Properties predicted by machine learning for real and hypothetical materials (not first-principles results):

Formula & Space group & Theory & Remark & Result \\
\hline
Hf4SiAs3 & Pmm2 & ML-DFT (r2SCAN) & probably metallic, and in good metals electrons carry most of the heat & glass limit of κ_lat 0.790 W/mK \\
BaCu2O2 (001)/ZnO (11-20) & - & ML-r2SCAN+rVV10 with HSE06 band edges & - & band offset CBM(film) − CBM(substrate) 1.09 eV \\
Mg3MoMn2 & P-3 & ML-DFT (r2SCAN) & - & Re εr at 633 nm wavelength -1.5 \\
Fe2GdIn & I4/mmm & ML-DFT (r2SCAN) & - & imaginary part of the interband dielectric function at 0.5 eV 49 \\
Ag2Co3S3 & C2 & ML-r2SCAN+rVV10 & - & Fermi-surface rms average of vF 1.59 ×10⁵ m/s \\
Eu2LiReO6 & P21/c & ML-DFT (r2SCAN) & - & ρ 8.19 g cm⁻³ \\
Mo (110)–PbWO4 (101) (scheelite type) interface & - & ML-r2SCAN+rVV10 & this method failed a lab check & Young's contact angle 135 degrees \\
YPdPtAl2 & P4/nmm & ML-DFT (r2SCAN) & - & negative of the ratio of the real to the imaginary part of the permittivity at 633 nm 0.80 \\